Neural-network predictions

Crystal, Symmetry, Case, Theory, Remark, Result
PtTaAl2, P4/mmm, (001) surface, ML-r2SCAN, -, E_surf 2.10 J/m²
β-Al0.75In0.25GaO3/β-Al1.25In0.25Ga0.5O3 on β-Al0.25In0.25Ga1.5O3(001), -, -, an ML model of a dielectric-dependent hybrid+SOC, this method failed a lab check, valence band offset E_v(β-Al0.75In0.25GaO3) − E_v(β-Al1.25In0.25Ga0.5O3) 0.20 eV
Ir2O6Ti, #136, -, ML-r2SCAN, -, formation enthalpy -1.70 eV atom⁻¹
Na2O7Si2Zr, #2, -, ML-r2SCAN, -, "isotopically pure average lattice thermal conductivity at 300 K (r2SCAN, BTE) 1.92 W/m·K"